Predictions of a model fitted to DFT for known or invented materials (not simulated directly).

[ML-r2SCAN] Ca₉Zn₃MoW₃S₂₄ in C2/m: minimum phonon thermal conductivity = 0.596 W m⁻¹ K⁻¹
[ML-r2SCAN+U and HSE06] Ba₆Sc₄Ga₂S₆O₉ in P1̄: maximum polar-mode LO frequency ωLO = 739 cm-1
[ML-r2SCAN] Sc₁₂Ni₅Ga in Immm: minimum unscreened plasma energy over polarizations = 1.43 eV
[ML-r2SCAN] HfFe₃C in R3̄m: elastic stiffness C33 = 301 GPa
[ML-r2SCAN with HSE06 band edges] GaVO2(SeO3)2 in P21/c, As on O's site, in the growth that favours it most (remark: further charges may be stable): defect formation energy at the valence band maximum (q = +2) = 1.22 eV
[ML-r2SCAN+rVV10 and r2SCAN] NiSnSe₃ in C2/m: polaron binding energy Ep (holes) = 8.1 meV
[ML-r2SCAN+rVV10] Nb₂GaC(0001) (P6₃/mmc)/NbGa₃(112) (I4/mmm) interface: contact potential across the interface = 0.44 eV
[ML-r2SCAN] Rh₂Sn₃ in P1̄: minimum unscreened plasma energy over polarizations = 2.42 eV